Surrogate-model predictions

We ran surrogate r2SCAN+rVV10 on monoclinic Lu2WO6(100) covered by cubic HoTl(110) (remark: this method failed a lab check: work of separation) and found that its work of separation per unit area is 2 J/m2. We ran surrogate r2SCAN+rVV10 on P63/mmc Mo2GaC(0001) on P-3m1 SrMg2As2(0001) (remark: this method failed a lab check: work of separation) and found that its work of separation per unit area is 2.1 J/m2. When cubic NaCl(100) covered by cubic Nb3Sn(100) is calculated with surrogate r2SCAN+rVV10 (remark: this method failed a lab check: work of separation), the work of separation per unit area is 0.6 J/m2. We ran surrogate r2SCAN+rVV10 on Cu(111) on W-ended W2B(001) (CuAl2 structure) (remark: this method has passed no lab check, and failed one on pairs that react) and found that its interface separation energy is 4.4 J/m2. We ran surrogate r2SCAN+rVV10 on cubic Pt(100) covered by monoclinic NbAs2(20-1) and found that its work of separation per unit area is 3.6 J/m2. When orthorhombic InSbS3(001) covered by orthorhombic CdP2(100) is calculated with surrogate r2SCAN+rVV10, the work of separation per unit area is 0.4 J/m2. We ran surrogate r2SCAN+rVV10 on trigonal SrMg2N2(10-11) covered by hexagonal BaAg5(10-10) (remark: this method failed a lab check: work of separation) and found that its work of separation per unit area is 1.2 J/m2. When Cmcm ScGe(010) on I-42m Cu2CdSnS4(001) is calculated with surrogate r2SCAN+rVV10 (remark: this method failed a lab check: work of separation), the work of separation per unit area is 1.5 J/m2.